Estimates, from a fitted model

compound | ML-estimated elastic constant C12 [gigapascals]
Fe0.14Ni0.86 154
AuI3 9.7
Nb0.18Ni0.82O 134
V0.83Cr0.17 125
Gd3Zn11Cu3 55
Ho3CrP4 49.0
ErS12 8.3
MgBrH 22.3
VAu8 129
Re0.25Os0.75 (#194) 243
KGdO2 55
NaCaF3 (#221) 27.5
CdCuCo 89
ZnIn2O4 129
Cs2AgCeCl6 13.7
Hf0.76Y0.24O1.909 112
Be0.97Al0.03 23.3
Sm0.7Dy0.3 25.9
Mn2.43Fe0.47Ca0.12In0.1Al1.88Si3O12 (#230) 110
Ce2Ni2Zn 52
Zr0.92Si0.08O2.87 101
KHoO2 57
Sn(SO4)2 34.8
HfSe 90